Within ML-HSE06 + SOC, GaP0.6875Sb0.3125/In0.375Ga0.625As0.8125P0.1875 on GaAs(001) (remark: this method failed a lab check) is found to have an electron barrier from the first layer into the second of -0.54 eV.

Al0.8125Ga0.1875As/Si0.71875Ge0.28125 on GaAs(001) was studied in ML-HSE06 + SOC (remark: this method failed a lab check), where its electron barrier from the first layer into the second equals -0.52 eV.

Within ML-HSE06 + SOC, the AlAsSb (Sb content 12.5%)–In0.25Al0.5Ga0.25As0.9375Sb0.0625 heterointerface on a (001) AlAs0.75Sb0.25 substrate (remark: this method failed a lab check) is found to have an electron barrier from the first layer into the second of -0.04 eV.

Within ML-HSE06 + SOC, the ZnMgS (Zn content 68.75%)–ZnSeTe (Te content 18.75%) heterointerface on a (110) ZnSe0.75Te0.25 substrate (remark: this method failed a lab check) is found to have an electron barrier from the first layer into the second of -0.01 eV.

the In0.0625Al0.5Ga0.4375As–Al0.25Ga0.75As0.8125Sb0.1875 heterointerface on a (110) AlP substrate was studied in ML-HSE06 + SOC (remark: this method failed a lab check), where its electron barrier from the first layer into the second equals 0.01 eV.

Within ML-HSE06 + SOC, the InAlSb (In content 25%)–AlSb heterointerface on a (110) InP substrate (remark: this method failed a lab check) is found to have an electron barrier from the first layer into the second of 0.04 eV.

Within ML-HSE06 + SOC, In0.1875Al0.375Ga0.4375As/AlAs on GaAs(001) (remark: this method failed a lab check) is found to have an electron barrier from the first layer into the second of -0.09 eV.

the InGaP (In content 12.5%)–InGaP (In content 25%) heterointerface on a (001) GaP substrate was studied in ML-HSE06 + SOC (remark: this method failed a lab check), where its electron barrier from the first layer into the second equals -0.04 eV.

GaAs0.9375P0.0625/In0.25Al0.75As0.3125P0.6875 on ZnS0.9375Se0.0625(001) was studied in ML-HSE06 + SOC (remark: this method failed a lab check), where its electron barrier from the first layer into the second equals -0.45 eV.

Within ML-HSE06 + SOC, the In0.25Ga0.75As0.625P0.375–Zn0.9375Mg0.0625S0.3125Se0.6875 heterointerface on a (001) InP substrate (remark: this method failed a lab check) is found to have an electron barrier from the first layer into the second of 0.36 eV.

Within ML-HSE06 + SOC, the In0.5Ga0.5As0.4375Sb0.5625–AlAs heterointerface on a (001) In0.875Al0.125As substrate (remark: this method failed a lab check) is found to have an electron barrier from the first layer into the second of 0.32 eV.

Hg0.3125Zn0.5625Cd0.125S/GaAs0.6875P0.3125 on Ge(110) was studied in ML-HSE06 + SOC (remark: this method failed a lab check), where its electron barrier from the first layer into the second equals 0.66 eV.

the In0.4375Al0.0625Ga0.5P–ZnTe heterointerface on a (001) ZnTe substrate was studied in ML-HSE06 + SOC (remark: this method failed a lab check), where its electron barrier from the first layer into the second equals 0.95 eV.

the InGaAs (In content 75%)–InAlSb (In content 37.5%) heterointerface on a (001) InP substrate was studied in ML-HSE06 + SOC (remark: this method failed a lab check), where its electron barrier from the first layer into the second equals 0.97 eV.

the ZnSeTe (Te content 81.25%)–Al0.625Ga0.375As0.5Sb0.5 heterointerface on a (001) GaP0.1875Sb0.8125 substrate was studied in ML-HSE06 + SOC (remark: this method failed a lab check), where its electron barrier from the first layer into the second equals -0.09 eV.

the In0.1875Ga0.8125As0.5625P0.4375–GaAsP (P content 87.5%) heterointerface on a (001) GaAs substrate was studied in ML-HSE06 + SOC (remark: this method failed a lab check), where its electron barrier from the first layer into the second equals 0.02 eV.

Within ML-HSE06 + SOC, the InAsSb (Sb content 6.25%)–InAlSb (In content 37.5%) heterointerface on a (001) InP substrate (remark: this method failed a lab check) is found to have an electron barrier from the first layer into the second of 1.04 eV.

Within ML-HSE06 + SOC, the SiGe (Ge content 40.625%)–SiGe (Ge content 18.75%) heterointerface on a (001) Si0.25Ge0.75 substrate (remark: this method failed a lab check) is found to have an electron barrier from the first layer into the second of -0.20 eV.

Within ML-HSE06 + SOC, the Si–SiGe (Ge content 25%) heterointerface on a (001) Si0.25Ge0.75 substrate (remark: this method failed a lab check) is found to have an electron barrier from the first layer into the second of 0.20 eV.

Within ML-HSE06 + SOC, the AlGaAs (Al content 50%)–In0.125Al0.6875Ga0.1875As0.375P0.625 heterointerface on a (001) GaP substrate (remark: this method failed a lab check) is found to have an electron barrier from the first layer into the second of -0.21 eV.

Within ML-HSE06 + SOC, the HgZnS (Hg content 25%)–AlGaAs (Al content 31.25%) heterointerface on a (001) InP substrate (remark: this method failed a lab check) is found to have an electron barrier from the first layer into the second of 0.35 eV.

the AlGaP (Al content 75%)–InGaP (In content 25%) heterointerface on a (001) GaP substrate was studied in ML-HSE06 + SOC (remark: this method failed a lab check), where its electron barrier from the first layer into the second equals 0.37 eV.

the GeSn (Sn content 12.5%)–In0.0625Ga0.9375As0.875Sb0.125 heterointerface on a (001) Si substrate was studied in ML-HSE06 + SOC (remark: this method failed a lab check), where its electron barrier from the first layer into the second equals 0.04 eV.

the AlPSb (Sb content 56.25%)–GaSb heterointerface on a (001) InP substrate was studied in ML-HSE06 + SOC (remark: this method failed a lab check), where its electron barrier from the first layer into the second equals 0.26 eV.

Within ML-HSE06 + SOC, the InAs–InPSb (Sb content 31.25%) heterointerface on a (110) GaAs0.1Sb0.9 substrate (remark: this method failed a lab check) is found to have an electron barrier from the first layer into the second of 0.38 eV.

the AlAsP (P content 93.75%)–Al0.5Ga0.5As0.8125P0.1875 heterointerface on a (001) GaAs substrate was studied in ML-HSE06 + SOC (remark: this method failed a lab check), where its electron barrier from the first layer into the second equals 0.58 eV.

Within ML-HSE06 + SOC, Mg0.125Zn0.875O/GaN on Al0.6875Ga0.3125N(0001) (remark: this method failed a lab check) is found to have an electron barrier from the first layer into the second of 0.22 eV.

Within ML-HSE06 + SOC, the AlAs–In0.5625Al0.4375As0.9375P0.0625 heterointerface on a (110) GaAs substrate (remark: this method failed a lab check) is found to have an electron barrier from the first layer into the second of -0.12 eV.

Within ML-HSE06 + SOC, the AlGaSb (Al content 43.75%)–AlGaSb (Al content 75%) heterointerface on a (001) GaSb substrate (remark: this method failed a lab check) is found to have an electron barrier from the first layer into the second of 0.09 eV.

the InAlAs (In content 12.5%)–GaAsP (P content 68.75%) heterointerface on a (001) Al0.1875Ga0.8125P substrate was studied in ML-HSE06 + SOC (remark: this method failed a lab check), where its electron barrier from the first layer into the second equals 0.51 eV.

the AlN–In0.6875Al0.25Ga0.0625As0.6875Sb0.3125 heterointerface on a (001) In0.125Ga0.875As substrate was studied in ML-HSE06 + SOC (remark: this method failed a lab check), where its electron barrier from the first layer into the second equals -1.11 eV.

Within ML-HSE06 + SOC, the In0.875Ga0.125As0.625P0.375–InAlSb (In content 31.25%) heterointerface on a (001) InP substrate (remark: this method failed a lab check) is found to have an electron barrier from the first layer into the second of 0.82 eV.